* interface of GaP0.6875Sb0.3125 with GaAs0.4375P0.5625, (110) orientation, at the in-plane lattice constant of Cd0.625Mg0.375S: ML-HSE06+SOC (remark: this method failed a lab check) hole barrier from the first layer into the second 0.29 eV
* Ge-Si-Bi-O glass (cation ratio Ge:Si:Bi = 41:35:24): ML-r2SCAN+rVV10 (remark: a learned potential made the glass) formation energy -2.10 eV/atom
* interface of In0.3125Al0.1875Ga0.5P with In0.4375Al0.125Ga0.4375As, (001) orientation, at the in-plane lattice constant of AlAs0.6875Sb0.3125: ML-HSE06+SOC (remark: this method failed a lab check) electron barrier from the first layer into the second -0.46 eV
* Li2BaAu3(21-31) slab in P6/mmm: ML-BEEF-vdW, on RPBE's structures adsorption energy of S by BEEF-vdW -1.80 eV
* YHo3S6 in P21/m, neutral holmium vacancy, holmium-rich environment: ML-r2SCAN defect formation energy 8.79 eV
* Ca2N/1L-MoSi2N4: ML-r2SCAN+rVV10 unrelaxed work of separation 0.88 J/m²
* Sc4Y7Ge6 in Im-3m: ML-r2SCAN predicted band gap 0.00 eV
* amorphous Si28Ge8S64: ML-r2SCAN+D3 (remark: a learned potential made the glass) predicted gap without tail states 2.74 eV